PbMoO4 in I4_1md, tetragonal by ML-DFT (r2SCAN) => incompressibility 109 GPa